Output of a DFT surrogate for possibly hypothetical materials (not first-principles results).

Tl(0001) on Ta2O5(111) (B-type pentoxide structure) was studied in ML-r²SCAN+rVV10 with HSE06 band edges, where its Ec − EF at the interface equals 0.78 eV.

the (100) Lu3SnC surface in Pm-3m was studied in ML-r²SCAN+rVV10, where its E_surf equals 1.37 J m⁻².